Machine-learning estimates, not calculations

Rh₂O₃ (001) (Pbcn) covered by Sn (101) (I4₁/amd) was studied in ML-predicted r2SCAN+rVV10 (remark: this method failed a lab check: work of separation), where its ideal work of separation equals 2.33 J m-2. ZnAl₂S₄ (110) (Fd-3m) covered by BaTe₂ (112) (I4/mcm) was studied in ML-predicted r2SCAN+rVV10, where its ideal work of separation equals 0.55 J m-2. Within ML-predicted r2SCAN+rVV10, Sr₃SnO (110) (Pm-3m) covered by FeNi₃ (100) (Pm-3m) is found to have an ideal work of separation of 1.52 J m-2. BiOF (001) (P4/nmm) covered by NdPt₂ (110) (Fd-3m) was studied in ML-predicted r2SCAN+rVV10 (remark: this method failed a lab check: work of separation), where its ideal work of separation equals 1.35 J m-2.